Estimated by a model fitted to DFT

When a P6_3/mmc Ru (0001)/P6/mmm YGa2 (11-20) stack is calculated with ML-r2SCAN+rVV10, the work of separation per unit area is 3.62 J m-2. When a Pm-3m HfRu (110)/P-3m1 Mg3Sb2 (0001) stack is calculated with ML-r2SCAN+rVV10 (remark: this method failed a lab check: work of separation), the work of separation per unit area is 1.97 J m-2. We ran ML-r2SCAN+rVV10 on SrO (001) with a Cr (110) overlayer (remark: this method failed a lab check: a work of adhesion's change between two substrates) and found that its interface separation energy is 1.2 J m-2. When a P6/mmm YCu5 (0001)/P6_3/mmc AuSn (0001) stack is calculated with ML-r2SCAN+rVV10, the work of separation per unit area is 2.78 J m-2. We ran ML-r2SCAN+rVV10 on a Fd-3m LaPt2 (110)/P-3m1 Sb2Te (0001) stack and found that its work of separation per unit area is 1.49 J m-2. When Nb2O5 (100) with a La (111) overlayer is calculated with ML-r2SCAN+rVV10 (remark: this method failed a lab check: a work of adhesion's change between two substrates), the interface separation energy is 2.24 J m-2. When an I-42d ZnCN2 (110)/C2/m In2Ge2O7 (010) stack is calculated with ML-r2SCAN+rVV10, the work of separation per unit area is 1 J m-2. When Fm-3m Ar(100) on Pnma GeSe(100) is calculated with ML-r2SCAN+rVV10, the work of separation per unit area is 0.15 J m-2. We ran ML-r2SCAN+rVV10 on Fm-3m Cu(110) on P-3m1 Mg3Nb6O11(11-20) (remark: this method failed a lab check: work of separation) and found that its work of separation per unit area is 1.53 J m-2. When a Fm-3m LaS (100)/Fm-3m KI (110) stack is calculated with ML-r2SCAN+rVV10 (remark: this method failed a lab check: work of separation), the work of separation per unit area is 0.39 J m-2. When Fd-3m ZrMo2(111) on Fm-3m Pd(111) is calculated with ML-r2SCAN+rVV10, the work of separation per unit area is 5.29 J m-2. When Ccce AuSn4(001) on P42/mnm MgH2(110) is calculated with ML-r2SCAN+rVV10 (remark: this method failed a lab check: work of separation), the work of separation per unit area is 0.49 J m-2. When a Fm-3m Cu (111)/F-43m BN (111)B stack is calculated with ML-r2SCAN+rVV10 (remark: this method failed a lab check: work of separation), the work of separation per unit area is 2.12 J m-2. When a Pnma TiSi (110)/P-3m1 Tm2O2S (01-11) stack is calculated with ML-r2SCAN+rVV10 (remark: this method failed a lab check: work of separation), the work of separation per unit area is 1.31 J m-2. We ran ML-r2SCAN+rVV10 on Pnma Sr2Ge(100) on Pcca BiGaO3(100) and found that its work of separation per unit area is 1.5 J m-2. We ran ML-r2SCAN+rVV10 on a P4/mbm Hf3Si2 (111)/P-3m1 CaI2 (0001) stack (remark: this method failed a lab check: work of separation) and found that its work of separation per unit area is 0.31 J m-2.